Cs4MnCl6 (R-3c) by ML-r2SCAN+U → bulk modulus B 16.7 GPa
PbSn6Ga3 (No. 59) by ML-r2SCAN → bulk modulus B 45.9 GPa